orthorhombic MgPdAl [Pnma, orthorhombic], neutral vacancy on the magnesium sublattice, Mg-rich regime by ML-DFT-r2SCAN -> formation energy 1.8 eV
monoclinic La₁₇BiO₂₄F₆ [P2/m, monoclinic] by ML-DFT-r2SCAN (remark: without LO-TO splitting) -> highest zone-center phonon 564 cm-1
rock-salt SrPo(100) covered by cubic CoSi(111) by ML-r2SCAN+rVV10 with HSE06 band edges (remark: this method failed a lab check) -> electron barrier 0.8 eV
orthorhombic NiRhAl₆ [Pmmn, orthorhombic] by ML-DFT-r2SCAN -> bulk modulus 129 GPa
trigonal Sr₅Mg₆ [P-3, trigonal] by ML-DFT-r2SCAN -> formation energy 0.0 eV/atom
hexagonal Sr₈Zn₈GeC₇ [P6/mmm, hexagonal] by ML-DFT-r2SCAN -> bulk modulus 55 GPa
tetragonal CaLa₂P₂ [P4/mbm, tetragonal], (210)-oriented surface by ML-r2SCAN+rVV10 -> work function 2.8 eV
orthorhombic HgCdS₂ [Pmn2₁, orthorhombic], sodium at the mercury position, Δμ at the growth limit of lowest defect ΔHf by ML-r2SCAN+rVV10 with HSE06 band edges (remark: further charges may be stable) -> formation energy with Fermi level in mid gap 0.5 eV
tetragonal VBe₁₂ [I4/mmm, tetragonal], (310)-oriented surface by ML-DFT-r2SCAN -> surface energy 2.5 J/m2
tetragonal Li₂MgGeTe₄ [I-42m, tetragonal], (101)-oriented surface by ML-r2SCAN+rVV10 -> ionization potential 5.3 eV
junction between BaZrO₃ and AgTaO₃, (001) orientation, at the in-plane lattice constant of NdAlO₃ by an ML model of a dielectric-dependent hybrid+SOC (remark: this method failed a lab check) -> electron barrier from the first layer into the second -1.0 eV
double perovskite Ca₂ScNbO₆ by ML-DFT-r2SCAN -> predicted band gap 3.8 eV
junction between LaGa₀.₂₅Y₀.₇₅O₃ and Sr₀.₅Pb₀.₅ZrO₃, (001) orientation, at the in-plane lattice constant of LaScO₃ by an ML model of a dielectric-dependent hybrid+SOC (remark: this method failed a lab check) -> hole barrier from the first layer into the second -0.8 eV
a-La₀.₆₁Al₀.₂₂Si₀.₁₇Ox by ML-DFT-r2SCAN (remark: a learned potential made the glass) -> formation energy -3.5 eV/atom
orthorhombic BaMo₂O₅(SO₃)₂ [Cmc2₁, orthorhombic] by ML-DFT-r2SCAN -> predicted band gap 1.5 eV
CaCu3S3 [Pmmm] by ML-DFT-r2SCAN -> bulk modulus 71 GPa
orthorhombic Nb₂HfSe [Cmcm, orthorhombic], neutral vacancy on the hafnium sublattice, Hf-rich regime by ML-DFT-r2SCAN -> formation energy 2.6 eV
tetragonal MgZnSe₂ [I-42d, tetragonal], (Mg_Zn + Zn_Mg) defect complex, charge: 0 by ML-r2SCAN+rVV10 -> energy to exchange two nearby atoms 0.0 eV
LiAgHg2CdTe4 [P-42m], (110) surface by ML-r2SCAN+rVV10 -> surface energy 0.3 J/m2
a-Si-Al-O-N (cation ratio Si:Al = 51:49, N/(N+O) = 0.11) by ML-r2SCAN+rVV10 (remark: a learned potential made the glass) -> density 2.7 g/cm³
junction between GaAs₀.₃₇₅Sb₀.₆₂₅ and Al₀.₂₅Ga₀.₇₅As, (001) orientation, at the in-plane lattice constant of AlAs₀.₆₂₅P₀.₃₇₅ by ML-HSE06+SOC (remark: this method failed a lab check) -> electron barrier from the first layer into the second 0.1 eV
monoclinic Sc₂HgPdO₅ [C2/c, monoclinic] by ML-r2SCAN+U -> hole mass 2.6 m_e
GaAs(110)–Mo₃Ga interface by ML-DFT-r2SCAN -> interface energy 1.5 J/m²
film of tetragonal Cu₂HgGeS₄(001) on orthorhombic Sc₂Se₃(001) by ML-r2SCAN+rVV10 with HSE06 band edges -> valence offset (film less substrate) -0.3 eV